Surrogate-model predictions

tetragonal Co2B(110) covered by hexagonal LaZn5(10-10) by ML-r2SCAN+rVV10 -> work of separation 3.91 J/m²
P63/mmc WB2(0001) on Fm-3m Rh(110) by ML-r2SCAN+rVV10 -> work of separation 5.91 J/m²
Ti2N(101) with a Hf(0001) overlayer by ML-r2SCAN+rVV10 (remark: this method has passed no lab check, and failed one on pairs that react) -> work of separation 3.8 J/m²
trigonal Hf2N2S(0001) covered by orthorhombic ScSi(010) by ML-r2SCAN+rVV10 (remark: this method failed a lab check: work of separation) -> work of separation 1.55 J/m²
rhombohedral MnTiO3(01-12) covered by trigonal SiO2(10-10) by ML-r2SCAN+rVV10 -> work of separation 3.68 J/m²
tetragonal Bi2O2Se(103) covered by hexagonal Tc(0001) by ML-r2SCAN+rVV10 (remark: this method failed a lab check: work of separation) -> work of separation 2.18 J/m²
cubic Fe(111) covered by delafossite PtCoO2(0001) by ML-r2SCAN+rVV10 -> work of separation 5.32 J/m²
C11b TaNi2(001) covered by hexagonal HfB2(0001) by ML-r2SCAN+rVV10 -> work of separation 5.47 J/m²